Estimates for ideal, clean interfaces

ML-predicted r²SCAN+rVV10 gives Rh(001) on MoO2(−101) (tugarinovite structure) (remark: this method has passed no lab check, and failed one on pairs that react) a work of separation of 2.2 J/m². ML-predicted r²SCAN+rVV10 predicts that monoclinic In2Ge2O7 (010) on a trigonal Se (10-10) substrate has a work of separation of 0.5 J/m². ML-predicted r²SCAN+rVV10 gives Au (111) in contact with Nb2C (01−11) (remark: this method has passed no lab check, and failed one on pairs that react) a work of separation of 3 J/m². ML-predicted r²SCAN+rVV10 predicts that tetragonal TiAlN2 (001) [rock salt (100)] on a hexagonal LaBr3 (10-10) substrate (remark: this method failed a lab check: work of separation) has a work of separation of 0.7 J/m². ML-predicted r²SCAN+rVV10 predicts that tetragonal TmOI (001) on a cubic CaS (100) substrate has a work of separation of 0.4 J/m². ML-predicted r²SCAN+rVV10 gives hexagonal Mg (10-10) on an antifluorite Ir2P (111) substrate a work of separation of 2.9 J/m². ML-predicted r²SCAN+rVV10 predicts that Fm-3m Rh(110) on P63/mmc Sr(0001) has a work of separation of 3.1 J/m². ML-predicted r²SCAN+rVV10 gives α-Al (111) on a tetragonal Cu2WS4 (001) substrate (remark: this method failed a lab check: work of separation) a work of separation of 0.5 J/m².